compound; theory; remark; result
SrGe0.75Zr0.25O3/LaLu0.5Al0.5O3 interface grown on PrScO3(001); an ML model of a dielectric-dependent hybrid + SOC; this method failed a lab check; valence band offset ΔEv (positive if lower in LaAl0.5Lu0.5O3) -0.19 eV
KNb0.25Ta0.75O3/CaZrO3 interface grown on SrZrO3(001); an ML model of a dielectric-dependent hybrid + SOC; this method failed a lab check; valence band offset ΔEv (positive if lower in CaZrO3) 0.57 eV
SrZrO3/SrTi0.75Zr0.25O3 interface grown on KNbO3(001); an ML model of a dielectric-dependent hybrid + SOC; this method failed a lab check; valence band offset ΔEv (positive if lower in SrZr0.25Ti0.75O3) -0.55 eV
AgNbO3/Ag0.5K0.5TaO3 interface grown on La0.5Y0.5Sc0.5Lu0.5O3(001); an ML model of a dielectric-dependent hybrid + SOC; this method failed a lab check; valence band offset ΔEv (positive if lower in K0.5Ag0.5TaO3) 0.54 eV